Estimates, from a fitted model

Columns: ML-estimated ion-clamped dielectric constant; ML-estimated total thermal conductivity [W/(m K)]
ScH5C4O8 | 2.57 2.1
MgTbO₃ | 3.93 4.9
PrSbO₄ | 3.96 4.5
Hf₀.₆Ti₀.₄PbO₃ | 5.7 1.6
Zr₃Ge₃I₃N₇ | 5.7 4.3
Nd₃SrP₃O₁₃ | 3.26 1.9
SbP | 23.7 9
BaLaAsTe [P4/nmm, tetragonal] | 8.4 1.4
NiSc₂Se₄ | 9.4 2.0
Ta₂S₅ | 13.7 3.0
BaCu2SnO4 | 4.27 2.4
W₂GdNaO₈ [C2/c, monoclinic] | 4.12 2.9
Al₁.₁₆Co₇.₈₄S₈ | 15.7 3.2
O₇Y₂Zr₂ pyrochlore | 4.20 2.2
LaN₀.₇₅₂P₀.₁₈₈ | 10.7 2.6
Ca₂SeO₅ | 2.95 2.3
YDyO₃ | 3.79 3.7
Mg₀.₈₆Zn₀.₁₄O | 3.13 9
Pb3CdTa2O9 | 5.7 1.2
MnRbO₂ [R3̄m, rhombohedral] | 4.08 2.7
Zn2Cr4S14Bi2Pb3 | 10.0 0.70
BaGa2Bi2O7 [R32] | 3.89 1.5
SrSbO₆As | 3.14 6.1
BiB₃Se₆ | 7.4 1.6
GaVO₄ | 4.11 3.9
AgNb₂O₅ | 5.7 1.8
Zn₂Si | 15.8 9
AlYCa₂O₅ | 3.42 3.1
SnH2Cl4 | 3.51 0.76
SbN | 10.3 12
Zn₀.₉₄Fe₀.₀₆O | 3.82 14
Li₉N₂Cl₃ | 3.20 2.9